Q: What does ML-DFT-HSE06 give for Cu2Al2Si2SeO11 (P21/c, monoclinic)?
A: The electronic contribution to the dielectric constant is 3.06.

Q: What does ML-HSE06, on the structure from r²SCAN+U give for KNa2MgFe2P3O12 (C2/c, monoclinic)?
A: The electronic contribution to the dielectric constant is 2.72.

Task: estimate the ML-DFT-r2SCAN result for Li2GeOS2 (Cmc21, orthorhombic).
Answer: electronic contribution to the dielectric constant 3.85

Q: What does ML-DFT-r2SCAN give for Al3InSb4 (P-43m, cubic)?
A: The electronic contribution to the dielectric constant is 11.0.

Q: What does ML-DFT-HSE06 give for In2P2O7 (P21/c, monoclinic)?
A: The electronic contribution to the dielectric constant is 3.09.

Q: What does ML-DFT-HSE06 give for SrBaSiTe4 (P21/m, monoclinic)?
A: The electronic contribution to the dielectric constant is 6.40.

Task: estimate the ML-DFT-HSE06 result for Yb2RaF8 (C2/m, monoclinic).
Answer: electronic contribution to the dielectric constant 2.40

Q: What does ML-r²SCAN and r²SCAN+rVV10 give for CsMgAuS2 (P21)?
A: The electronic contribution to the dielectric constant is 4.20.

Q: What does ML-DFT-HSE06 give for CdAlAsSe (P3m1)?
A: The electronic contribution to the dielectric constant is 7.15.

Q: What does ML-DFT-HSE06 give for TlCrTe6 (Pnma)?
A: The electronic contribution to the dielectric constant is 15.8.

Task: estimate the ML-r²SCAN+U and HSE06 result for HfMn4Sn3F18 (P21).
Answer: electronic contribution to the dielectric constant 2.57

Q: What does ML-DFT-HSE06 give for FrKCl2O8 (P-1, triclinic)?
A: The electronic contribution to the dielectric constant is 2.21.

Q: What does ML-DFT-r2SCAN give for Pb4Tl8ZrHf3Se16 (I-42m, tetragonal)?
A: The electronic part of the relative permittivity at the r²SCAN level is 9.8.

Q: What does ML-DFT-r2SCAN give for RuHgSrO5 (P63/m, hexagonal)?
A: The electronic part of the relative permittivity at the r²SCAN level is 4.67.

Task: estimate the ML-r²SCAN+U and HSE06 result for Tl2Co(H2P2O7)2·2H2O (P-1, triclinic).
Answer: electronic contribution to the dielectric constant 2.63

Task: estimate the ML-DFT-r2SCAN result for Y3AuSe6 (P21/m).
Answer: electronic part of the relative permittivity at the r²SCAN level 9.9